Values estimated by a neural network for known or invented materials (not simulated directly):

[ML-r²SCAN] YZrGe (I4/mmm, tetragonal), V_Ge⁰, Ge-rich: formation energy = 3.7 eV
[ML-r²SCAN] Ga₁₆O₂₃ (I4₁/amd, tetragonal), V_Ga⁰, Ga-rich: formation energy = 2.3 eV
[ML-r²SCAN] MgGaAlS₄ (I-4, tetragonal), V_S⁰, S-rich: formation energy = 3.4 eV
[ML-r²SCAN] ZnNiAl₄ (Cmcm, orthorhombic), V_Al⁰, Al-rich: formation energy = 1.1 eV
[ML-r²SCAN] Cu₂AuGeTe₄ (I-42m, tetragonal), V_Au⁰, Au-rich: formation energy = 0.4 eV
[ML-r2SCAN+U+rVV10] ZnMoTeO₆ (P2₁2₁2, orthorhombic), V_Zn⁰, Zn-rich: formation energy = 6.7 eV
[ML-r²SCAN] LaAuSi₂ (Cmcm, orthorhombic), V_Au⁰, Au-rich: formation energy = 1.3 eV
[ML-r²SCAN] Ti25Pd27Ir26 (R3), neutral Ti vacancy, Ti-rich: formation energy = 2.1 eV
[ML-r²SCAN] Pr₃FeO₆ (P1, triclinic), V_O⁰, O-rich: formation energy = 4.6 eV
[ML-r2SCAN+U] Li₃Sr₂Cr₃Si₄O₁₆ (C2/m, monoclinic), V_O⁰, O-rich: formation energy = 5.6 eV
[ML-r²SCAN] Ag₂Th(PO₄)₂ (C2/c, monoclinic), V_O⁰, O-rich: formation energy = 4.0 eV
[ML-r2SCAN+rVV10] Rb₃CeY₂Te₆ (C2/m, monoclinic), V_Te⁰, Te-rich: formation energy = 4.5 eV
[ML-r2SCAN+rVV10] Na₃VSe₄ (P-43m, cubic), v_Na⁰, Na-rich: formation energy = 2.9 eV
[ML-r²SCAN] Hg₂OCl₂ (P2₁/c, monoclinic), V_O⁰, O-rich: formation energy = 1.5 eV
[ML-r²SCAN] Pt₄Ag₅CuCd₄In₈Ga₂S₂₄ (P-4, tetragonal), V_Ag⁰, Ag-rich: formation energy = 0.5 eV
[ML-r2SCAN+U] BiFe₂SbO₈ (Imm2, orthorhombic), V_O⁰, O-rich: formation energy = 1.1 eV
[ML-r²SCAN] PbCu₂Te₃ (Imm2, orthorhombic), V_Pb⁰, Pb-rich: formation energy = 1.5 eV
[ML-HSE06] GaCr₃VTe₈ (Cm, monoclinic), v_Te⁰, Te-rich: formation energy = 1.7 eV
[ML-r²SCAN] aluminium niobate (Cmmm, orthorhombic), V_O⁰, O-rich: formation energy = 5.5 eV
[ML-r²SCAN] Hf₃Ti₂N₃ (Cmmm, orthorhombic), V_N⁰, N-rich: formation energy = 4.0 eV
[ML-r²SCAN] C₅H₂N₂O₆U (C2/c, monoclinic), V_O⁰, O-rich: formation energy = 3.3 eV
[ML-r²SCAN] BiIrO₄ (Pnna, orthorhombic), V_O⁰, O-rich: formation energy = 2.0 eV
[ML-r²SCAN] EuPd₃SeS₃ (R3m, rhombohedral), V_S⁰, S-rich: formation energy = 2.1 eV
[ML-r²SCAN] CuIn₃P₂Se₂ (P2₁, monoclinic), V_Cu⁰, Cu-rich: formation energy = 0.5 eV
[ML-r²SCAN] CaMnTa₂N₄ (Cmcm, orthorhombic), V_N⁰, N-rich: formation energy = 2.2 eV
[ML-r²SCAN] wesselsite (strontium copper tetrasilicate), V_O⁰, O-rich: formation energy = 5.1 eV
[ML-r²SCAN] scandium pyrogermanate (C2/m, monoclinic), V_Ge⁰, Ge-rich: formation energy = 9.5 eV
[ML-r²SCAN] BaSr3In (P21/c), neutral In vacancy, In-rich: formation energy = 1.5 eV
[ML-r2SCAN+rVV10] Ca₂AgAsI₂ (P6₃/mmc, hexagonal), V_I⁰, I-rich: formation energy = 3.4 eV
[ML-r²SCAN] Ca₄Lu₉GaCu₃Si₁₃Pd₁₁ (P2/m, monoclinic), V_Cu⁰, Cu-rich: formation energy = 1.4 eV
[ML-r²SCAN] Ag2HfO3 (P63), neutral O vacancy, O-rich: formation energy = 3.4 eV
[ML-r²SCAN] Ni₂W(PbN)₈ (I4/mcm, tetragonal), V_Ni⁰, Ni-rich: formation energy = 1.5 eV